Task: estimate the ML-r2SCAN with HSE06 band edges result for Si(111) contacted by ZrW₂ (remark: this method failed a lab check).
Answer: electron Schottky barrier 0.3 eV

Q: What does ML-r2SCAN with HSE06 band edges give for TiB on 6H-SiC(0001) (remark: this method failed a lab check)?
A: The electron Schottky barrier is 0.7 eV.

Task: estimate the ML-r2SCAN with HSE06 band edges result for In₂AsP(110) contacted by YRh₅ (remark: this method failed a lab check).
Answer: electron Schottky barrier -0.1 eV

Q: What does ML-r2SCAN with HSE06 band edges give for ZrN on SiGe(001) (remark: this method failed a lab check)?
A: The electron Schottky barrier is 0.8 eV.

Q: What does ML-r2SCAN with HSE06 band edges give for AlAs(001) contacted by YCu₂ (remark: this method failed a lab check)?
A: The electron Schottky barrier is 0.5 eV.

Q: What does ML-r2SCAN with HSE06 band edges give for diamond(110) contacted by Zr₃In (remark: this method failed a lab check)?
A: The electron Schottky barrier is 4.4 eV.

Task: estimate the ML-r2SCAN with HSE06 band edges result for TiB2 on Ge(111) (remark: this method failed a lab check).
Answer: electron Schottky barrier 0.6 eV

Q: What does ML-r2SCAN with HSE06 band edges give for V2C on Ga2AsSb(110) (remark: this method failed a lab check)?
A: The electron Schottky barrier is 0.0 eV.

Q: What does ML-r2SCAN with HSE06 band edges give for HfN on 6H-SiC(0001) (remark: this method failed a lab check)?
A: The electron Schottky barrier is 1.1 eV.

Task: estimate the ML-r2SCAN with HSE06 band edges result for AlGaN₂(0001) contacted by ErAs (remark: this method failed a lab check; 4f levels left out).
Answer: electron Schottky barrier 1.4 eV

Task: estimate the ML-r2SCAN with HSE06 band edges result for GaAs(001) contacted by Pd₃Sn (remark: this method failed a lab check).
Answer: electron Schottky barrier 0.7 eV

Task: estimate the ML-r2SCAN with HSE06 band edges result for CdZnTe₂(001) contacted by AuCu (remark: this method failed a lab check).
Answer: electron Schottky barrier 0.7 eV

Task: estimate the ML-r2SCAN with HSE06 band edges result for Si(110) contacted by Ru₂B₃ (remark: this method failed a lab check).
Answer: electron Schottky barrier 0.5 eV

Task: estimate the ML-r2SCAN with HSE06 band edges result for InAlAs₂(110) contacted by ZrIr₂ (remark: this method failed a lab check).
Answer: electron Schottky barrier 0.4 eV

Task: estimate the ML-r2SCAN with HSE06 band edges result for SiGe(110) contacted by Hf₃Ge₂ (remark: this method failed a lab check).
Answer: electron Schottky barrier 0.6 eV

Q: What does ML-r2SCAN with HSE06 band edges give for GaSb(110) contacted by RhGe (remark: this method failed a lab check)?
A: The electron Schottky barrier is 0.4 eV.

Task: estimate the ML-r2SCAN with HSE06 band edges result for ZrCr2 on N-terminated diamond(001) (remark: this method failed a lab check).
Answer: electron Schottky barrier 3.4 eV

Task: estimate the ML-r2SCAN with HSE06 band edges result for AlN(0001̄) contacted by ErGa₂ (remark: this method failed a lab check; 4f levels left out).
Answer: electron Schottky barrier 2.4 eV

Task: estimate the ML-r2SCAN with HSE06 band edges result for AlSb(001) contacted by Ti₃Pt₅ (remark: this method failed a lab check).
Answer: electron Schottky barrier 1.0 eV

Task: estimate the ML-r2SCAN with HSE06 band edges result for LuB2 on O-terminated diamond(110) (remark: this method failed a lab check).
Answer: electron Schottky barrier 3.0 eV

Q: What does ML-r2SCAN with HSE06 band edges give for β-Ga₂O₃(010) contacted by Nb₃In (remark: this method failed a lab check)?
A: The electron Schottky barrier is 0.4 eV.

Q: What does ML-r2SCAN with HSE06 band edges give for diamond(001) contacted by TiNi (remark: this method failed a lab check)?
A: The electron Schottky barrier is 3.9 eV.

Task: estimate the ML-r2SCAN with HSE06 band edges result for AlSb(110) contacted by RhSb (remark: this method failed a lab check).
Answer: electron Schottky barrier 1.0 eV

Task: estimate the ML-r2SCAN with HSE06 band edges result for RuB2 on AlN(000-1) (remark: this method failed a lab check).
Answer: electron Schottky barrier 1.8 eV

Q: What does ML-r2SCAN with HSE06 band edges give for β-Ga₂O₃(001) contacted by Ti₃AlC₂ (remark: this method failed a lab check)?
A: The electron Schottky barrier is -0.1 eV.

Q: What does ML-r2SCAN with HSE06 band edges give for SiGe(110) contacted by Ag₃Sb (remark: this method failed a lab check)?
A: The electron Schottky barrier is 0.8 eV.

Q: What does ML-r2SCAN with HSE06 band edges give for GaN(0001) contacted by TaSi₂ (remark: this method failed a lab check)?
A: The electron Schottky barrier is 0.7 eV.

Q: What does ML-r2SCAN with HSE06 band edges give for TaPt2 on GaN(000-1) (remark: this method failed a lab check)?
A: The electron Schottky barrier is 1.3 eV.

Task: estimate the ML-r2SCAN with HSE06 band edges result for AlGaSb₂(001) contacted by Au₃Cu (remark: this method failed a lab check).
Answer: electron Schottky barrier 0.5 eV

Task: estimate the ML-r2SCAN with HSE06 band edges result for LaRu2 on β-Ga2O3(001) (remark: this method failed a lab check).
Answer: electron Schottky barrier 0.0 eV

Task: estimate the ML-r2SCAN with HSE06 band edges result for Pt3In on AlN(10-10) (remark: this method failed a lab check).
Answer: electron Schottky barrier 3.4 eV

Q: What does ML-r2SCAN with HSE06 band edges give for Si(001) contacted by Ti₂Pd₃, with Zr segregated at the interface (remark: this method failed a lab check)?
A: The electron Schottky barrier is 0.4 eV.